Wherever a method is named below, the value is a machine-learned estimate of what it would give, not a calculation or measurement. Some random noise has been added.

For a Ni_i-Cd_Y pair in cubic Y2O3 (Ia-3), estimated HSE06 gives the binding energy Eb (neutral defects, positive = bound) as 4.9 eV.
The impurity-modified work of separation that estimated r2SCAN assigns to Ti(0001) on ZnF2(100) with an amount of C equivalent to 0.80 ML between them (remark: not checked against measurements) is 1.7 J/m².
Density functional theory with estimated HSE06 puts the binding energy (positive if they attract) (between neutral defects) for a pair made of a manganese interstitial defect and hafnium replacing copper in cuprite (dicopper oxide) at about 2.40 eV.
For the incremental binding energy (separate cluster and interstitial minus the combined complex, all neutral) of the complex formed when a single vanadium interstitial joins a monovacancy with four Mg substituted in its first shell in diamond cubic silicon, estimated HSE06 yields 2.4 eV.
For one Cl atom adsorbed on the sheet and one Ru atom adsorbed on the sheet side by side in 1L MoS2, estimated HSE06 gives the neutral-state binding energy as about 3.6 eV.
